Calculated results with some random noise added

crystal & space group & system & functional & remark & barrier to long-range migration in three dimensions [eV] \\
\hline
In2O3 & Ia-3 & Pt migration by the interstitial mechanism, bixbyite, charge +2 & approximate r²SCAN & r2SCAN's barrier changed by +0.32 eV from the smaller supercell to the larger, so it may not be converged in the cell's size & 1.49 \\
zincblende ZnS & F$\bar{4}$3m & vacancy-assisted diffusion of substitutional Sc on Zn sites, -1 charge state & approximate HSE & - & 1.18 \\